Every entry in this file is a machine-learned estimate of what the listed functional would return, not a calculated or measured result. Some random noise has been added.

Note that the ML-estimated HSE06 E$_{bind}$ (neutral defects, isolated defects minus complex) for arsenic at the oxygen position adjacent to ruthenium at the germanium position in rutile germanium oxide is 1.5 eV.
Property: E$_{bind}$ for neutral pair from neutral constituents (energy released on pairing); system: Pd on the B site complexed with a Ru interstitial in cubic BAs; ML-estimated HSE06 value: 1.9 eV.
Note that the ML-estimated HSE06 binding energy (positive if they attract) (between neutral defects) for the Al-Se pair (Al_Si–Se_N) in β-silicon nitride (P6_3/m, no. 176) is 5.6 eV.
For a system consisting of interstitial O next to interstitial S in CuAu-I ordered InGaAs2 (P-4m2, an ordered alloy), the ML-estimated HSE06 binding energy (positive if they attract) (between neutral defects) is about 0.49 eV.
Note on substitutional Cr on the Te site in the first coordination shell of the Sb_Te substitutional defect in ML MoTe2: binding energy (drop in energy from two distant neutral defects to one neutral pair) with ML-estimated HSE06 is 0.8 eV.
At the ML-estimated HSE06 level, the binding energy (positive if they attract) (between neutral defects) for a vacancy of O next to interstitial W in rutile GeO2 (P42/mnm) is about 3.47 eV.
Question: For Ca on Zn's site next to Cd on Zn's site in wurtzite ZnO (P63mc), what is the binding energy (positive if they attract) (between neutral defects) in ML-estimated HSE06? Answer: about 0.5 eV.
This section concerns Cd on Be's site next to interstitial N in wurtzite BeO (P63mc), whose binding energy (positive if they attract) (between neutral defects) in ML-estimated HSE06 is 1.18 eV.
We consider Ga on the Al site paired with B on the La site (Ga_Al–B_La) in rhombohedral lanthanum aluminium oxide (R-3c), for which the ML-estimated HSE06 binding energy (positive if they attract) (between neutral defects) is 0.87 eV.
Here the binding energy (positive if they attract) (between neutral defects) for a H–Hf defect pair (H(Te)–Hf(Zn)) in ZnTe (F-43m) is given by ML-estimated HSE06 as about 1.4 eV.
Note that the ML-estimated HSE06 E_bind (positive means attraction) for neutral defects for Cl on O's site next to interstitial Ni in bixbyite In2O3 (Ia-3) is -0.4 eV.
When the first-neighbour pair formed by the Mo adatom and the Ru_Mo substitutional defect in ML MoSe2 is treated with ML-estimated HSE06, the neutral-state binding energy is about 2.32 eV.
For reference, the ML-estimated HSE06 binding energy (neutral pair relative to its separate neutral parts, positive if bound) for a defect pair in ML MoTe2 with one W atom in place of a host Te atom next to substitutional C on the Mo site is 2.6 eV.
